Learned estimates of DFT results for materials that may not exist (not simulated directly):

Within ML-r2SCAN+rVV10, TbHoB2 in Cmcm is found to have an ω_p of 3.24 eV. Within ML-r2SCAN meta-GGA, Ce3In4Ge in I4/mcm is found to have an ω_p of 1.78 eV. Cr2GaSi9 in Pmma was studied in ML-r2SCAN meta-GGA, where its ω_p equals 2.38 eV. Within ML-r2SCAN meta-GGA, ordered Zr0.75Hf0.25C in Pm-3m is found to have an ω_p of 3.04 eV. Within ML-r2SCAN meta-GGA, LaPd9Sn2 in P4/mmm is found to have an ω_p of 2.87 eV. Ca2CuGa7 in P-4m2 was studied in ML-r2SCAN meta-GGA, where its ω_p equals 4.89 eV. Sr5Ir4As4Br2F4 in P4/nmm was studied in ML-r2SCAN+rVV10, where its ω_p equals 2.43 eV. BaPd3Si5 in R3m was studied in ML-r2SCAN meta-GGA, where its ω_p equals 4.35 eV. Ca3RhPt in P21/m was studied in ML-r2SCAN meta-GGA, where its ω_p equals 2.70 eV. Within ML-r2SCAN meta-GGA, Nb10GaGe6Au in R-3m is found to have an ω_p of 2.53 eV. Within ML-r2SCAN meta-GGA, La8YIn2 in Immm is found to have an ω_p of 2.38 eV. Ca2Ir4ZnP3 in P-4m2 was studied in ML-r2SCAN meta-GGA, where its ω_p equals 3.47 eV.